Approximate values from a learned model for materials that may not exist (not first-principles results):

| crystal | space group | functional | volume per atom [Å³ per atom] |
|---|---|---|---|
| Ba3In2NpO9 | Ama2 | ML-DFT-r2SCAN | 15.8 |